Properties predicted by machine learning for possibly hypothetical materials (not first-principles results).

Q: What does ML-r²SCAN give for LaGa2Ni intermetallic [Cmcm]?
A: The resistivity at 300 K is 45 μΩ cm.

Task: estimate the ML-r²SCAN result for barium indium copper nitride (Ba11In3Cu2N11) [I-42d] (remark: without LO-TO splitting).
Answer: highest zone-center phonon 624 cm-1

Task: estimate the ML-HSE06 with spin–orbit coupling result for In0.375Ga0.625As/Zn0.4375Cd0.1875Mg0.375S on In0.5625Ga0.4375P(001) (remark: this method failed a lab check).
Answer: hole barrier from the first layer into the second 1.9 eV

Task: estimate the ML-r²SCAN result for ordered Sr1.5Ca1.5Si6Ni [Cmm2].
Answer: plasma frequency 3.1 eV

Task: estimate the ML-r²SCAN result for gallium platinum silicide (Ga4PtSi4) [Imma].
Answer: resistivity at 300 K 49 μΩ cm

Q: What does ML-r²SCAN give for Sr7Al4Co6Pd3Au4 [R-3m]?
A: The shear modulus is 29 GPa.

Q: What does ML-r²SCAN give for CoRh2Pt5 [Fmmm]?
A: The plasma frequency is 5.5 eV.

Q: What does ML-r²SCAN+rVV10 with HSE06 band edges give for F-43m CuCl(110) on P21/m PbTi3O7(100)?
A: The valence offset (film less substrate) is 1.2 eV.

Task: estimate the ML-r²SCAN result for Li2VAg4PO8 [Cc].
Answer: bulk modulus 69 GPa

Task: estimate the ML-DD-RSH-CAM with spin-orbit coupling result for francium rubidium bromide (FrRb2Br3) [P2/c].
Answer: predicted band gap 7.4 eV

Q: What does ML-HSE06 give for Ba4La3ScAg4Se12 [P21]?
A: The predicted band gap is 2.2 eV.

Q: What does ML-HSE06 give for cesium lithium zinc selenide (CsLiZnSe2) [I-4m2]?
A: The predicted band gap is 3.0 eV.